Surrogate-model predictions

| Compound | Symmetry | System | Method | Result |
|---|---|---|---|---|
| CaF2 | Fm-3m | nearest-neighbour pair of the Cu_i defect and a vacant F site | estimated HSE06 | complex binding energy for total charge -1 1.1 eV |
| 3C-SiC | - | diffusing In interstitials with charge +1 | ML-estimated r2SCAN | rate-limiting migration barrier 2.14 eV |
| wurtzite GaN | - | substitutional K on the Ga site and C substituting for Ga side by side | estimated HSE06 | stabilization energy of the pair in C_Ga(+1) + K_Ga(+1) → C_Ga–K_Ga(+2) 1.6 eV |
| zinc-blende GaAs | F-43m | nearest-neighbor pair of a missing As atom and a Ca atom occupying a Ga site | ML-predicted HSE06 | association energy for Ca_Ga(-1) + v_As(+1) → Ca_Ga–v_As(0) 1.2 eV |